Surrogate-model predictions

We ran ML-predicted HSE06 on a complex of B in place of one C atom and interstitial Cu in 4H-SiC and found that its binding energy (positive if they attract) (B_C(-1) + Cu_i(+1) → B_C–Cu_i(0)) is 1.19 eV.
We ran ML-predicted HSE06 on Lu on Hf's site next to Mg on Hf's site in monoclinic HfO2 (P21/c) and found that its pair binding energy for a Fermi level at the conduction band's bottom is -0.33 eV.